Within ML-r2SCAN+rVV10, amorphous indium-selenium-sulfur (10 at.% In, 71 at.% Se and 19 at.% S) (remark: a learned potential made the glass) is found to have a ρ of 4.16 g/cm³. amorphous Hf46Al32Nb18Si4 oxide was studied in ML-r2SCAN+rVV10 (remark: a learned potential made the glass), where its ρ equals 6.56 g/cm³. amorphous Nb20.7Ca5.7Si3.2Zr2.2O68.2 was studied in ML-r2SCAN+rVV10 (remark: a learned potential made the glass), where its ρ equals 4.15 g/cm³. Within ML-r²SCAN, amorphous cobalt-molybdenum-zirconium-hafnium (74 at.% Co, 11 at.% Mo, 9 at.% Zr and 6 at.% Hf) (remark: a learned potential made the glass) is found to have a ρ of 9.40 g/cm³. amorphous Al28.4La8.4Y3.2O60 was studied in ML-r2SCAN+rVV10 (remark: a learned potential made the glass), where its ρ equals 4.16 g/cm³. Within ML-r2SCAN+rVV10, amorphous Mo2Te98 (remark: a learned potential made the glass) is found to have a ρ of 5.76 g/cm³. amorphous Si21.1Nb7.2Mg5.8O65.9 was studied in ML-r2SCAN+rVV10 (remark: a learned potential made the glass), where its ρ equals 2.92 g/cm³. amorphous Si23.3Al6La6O64.7 was studied in ML-r2SCAN+rVV10 (remark: a learned potential made the glass), where its ρ equals 3.17 g/cm³.